Approximate values from a learned model.

ML-r2SCAN with HSE06's shift gives non-crystalline Nb0.87Al0.13Ox (remark: a learned potential made the glass; this method failed a lab check) a predicted Tauc gap of 4.20 eV.
ML-HSE06+SOC predicts that the Hg0.0625Zn0.9375S0.375Te0.625–InAs1−xPx (x = 0.75) heterointerface, strained to InP (001) (remark: this method failed a lab check) has an electron barrier from the first layer into the second of -0.63 eV.
ML-r2SCAN gives Sb on BeTe(110) an interface energy of 0.65 J/m².
ML-r2SCAN+rVV10 predicts that AuGeTe (P3m1, No. 156) has a formation energy of 0.02 eV per atom.